Estimates, from a fitted model

# ML-estimated band-gap energy [eV]; ML-estimated formation enthalpy per atom [eV/atom]; ML-estimated elastic modulus E [gigapascals]; ML-estimated volume per atom [Å³ per atom]
cubic Ag₂Ge₃NiS₈ (No. 227) = 1.52, -0.43, 59, 19.64
PrBi₂Br₀.₄I₀.₆O₄ = 2.03, -2.02, 84, 18.64
K6Mg6Se8S = 3.23, -1.50, 36.7, 28.2
KSm(TeS₃)₂ = 1.76, -0.86, 34.0, 26.6
tetragonal Cs₂Ti₃Bi₂O₁₀ (No. 139) = 3.18, -2.51, 101, 14.91
La₈Sb₂O₁₅ = 3.57, -3.28, 115, 16.86
Cs2Zr0.96Al0.04Ag2Te4 = 1.83, -0.89, 26.4, 35.8
AlSbTeCl₄ = 2.51, -1.20, 15.6, 31.0
Cd₀.₉₄Al₀.₀₆O = 2.74, -1.45, 110, 13.34
tetragonal Cu₂ZnSn₀.₅Ge₀.₅Se₄ (No. 82) = 1.13, -0.47, 70, 22.4
hexagonal TaTl₀.₉₆Cd₀.₀₄Pd (No. 189) = 0.54, -0.10, 131, 18.90
YB₀.₉₄Bi₀.₀₆Sb₂O₈ = 3.50, -2.36, 142, 12.15
Al₀.₉₂Cr₀.₀₈CdO₃ = 3.63, -2.37, 158, 11.81
Ca2.9Sr0.1SnO = 0.75, -1.78, 104, 22.8
K₄NaSm₆Ag₉S₁₆ = 2.23, -1.36, 59, 23.4
Co₃P₂Ge₃O₁₂ = 3.43, -1.85, 98, 12.27
monoclinic ReAuOF₉ (No. 14) = 2.63, -1.61, 18.9, 14.89
BiMgB₅O₁₀ = 4.09, -2.47, 148, 10.00
In₅P₃S₃ = 1.51, -0.54, 48.5, 25.4
Cs4CdBr6 = 4.80, -1.86, 16.1, 40.3
Lu₂Se₃ = 2.41, -2.02, 74, 27.0
CsKO = 2.29, -1.26, 22.7, 26.1
LiSbSe₁.₇S₀.₃ = 0.94, -0.70, 36.8, 23.2
AsKO₅Zr = 4.75, -2.60, 100, 15.44
SnSe₀.₉₉I₀.₀₁ = 0.90, -0.44, 45.8, 26.9
ZnAlCuTe₃ = 2.11, -0.52, 62, 27.4
ScIn3S6 = 1.56, -1.09, 71, 22.0
RuBi₀.₀₂Sb₁.₉₈ = 0.26, -0.18, 194, 21.1
Fe₂S₃Sr = 0.21, -1.17, 59, 20.5
GaP₀.₅Sb₀.₅ = 1.46, -0.35, 105, 24.0
RuO₅S₀.₉Se₀.₁ = 1.30, -1.21, 85, 12.39
Sn₀.₂₅Ge₀.₇₅SbTe₃ = 0.43, -0.18, 45.9, 30.4